Estimates for ideal, clean interfaces

ML-estimated r2SCAN+rVV10 gives bcc W(110) on a chalcopyrite CuInTe2(110) substrate (remark: this method failed a lab check: work of separation) a work of separation of 2.1 J/m².

ML-estimated r2SCAN+rVV10 predicts that NiAs-type RhTe(10-11) on a hexagonal Sc5Si3(0001) substrate has a work of separation of 3.2 J/m².

ML-estimated r2SCAN+rVV10 gives cubic YMg(111) on an α-GaGeTe(0001) substrate (remark: this method failed a lab check: work of separation) a work of separation of 1.5 J/m².

ML-estimated r2SCAN+rVV10 gives I41/amd Sn(110) on Cmcm YGe(111) a work of separation of 1.4 J/m².

ML-estimated r2SCAN+rVV10 gives cubic CsPbCl3(100) on a cubic TlBr(100) substrate a work of separation of 0.4 J/m².

ML-estimated r2SCAN+rVV10 gives hexagonal La(0001) on a cubic ZnS(111)B substrate (remark: this method failed a lab check: work of separation) a work of separation of 2 J/m².

ML-estimated r2SCAN+rVV10 gives hexagonal CuS(0001) on a hexagonal MoN(11-20) substrate a work of separation of 2.4 J/m².

ML-estimated r2SCAN+rVV10 predicts that Ir(001) on Si-ended Mo3Si(110) (A15 structure) (remark: this method has passed no lab check, and failed one on pairs that react) has a work of separation of 5.1 J/m².

ML-estimated r2SCAN+rVV10 gives Fm-3m Rh(111) on Pm-3m SrTl(111) a work of separation of 2.8 J/m².

ML-estimated r2SCAN+rVV10 gives I4/mmm Pt2Si(100) on R-3m NaLuS2(10-14) (remark: this method failed a lab check: work of separation) a work of separation of 0.9 J/m².

ML-estimated r2SCAN+rVV10 predicts that P6/mmm NbAu2(10-10) on Fm-3m NiSi2(110) has a work of separation of 3.5 J/m².

ML-estimated r2SCAN+rVV10 gives monoclinic AlNbO4(20-1) on an orthorhombic MoO3(100) substrate a work of separation of 0.4 J/m².

ML-estimated r2SCAN+rVV10 gives orthorhombic BaMgF4(010) on an orthorhombic V2MoO8(010) substrate a work of separation of 0.6 J/m².

ML-estimated r2SCAN+rVV10 predicts that cubic SrSe(100) on a rock-salt NaI(100) substrate has a work of separation of 0.6 J/m².

ML-estimated r2SCAN+rVV10 predicts that tetragonal Hf3Ge(100) on a rhombohedral RbLaO2(10-14) substrate (remark: this method failed a lab check: work of separation) has a work of separation of 1.6 J/m².

ML-estimated r2SCAN+rVV10 gives Pa-3 CuS2(110) on R-3m RbLuO2(0001) (remark: this method failed a lab check: work of separation) a work of separation of 0.7 J/m².